# Learned estimates of DFT results for real and hypothetical materials (not calculations)

| crystal | theory | remark | result |
|---|---|---|---|
| interface between Pd(001) and CoSi$_2$(111) | ML-r2SCAN+rVV10 | this method failed a lab check | interfacial cleavage energy 4.3 J/m² |
| orthorhombic As$_2$O$_5$(101)/trigonal SiO$_2$(01$\bar{1}$1) interface, coincidence cell 2 | ML-r2SCAN+rVV10 with HSE06 band edges | - | valence band lineup (As$_2$O$_5$ measured from SiO$_2$) 0.7 eV |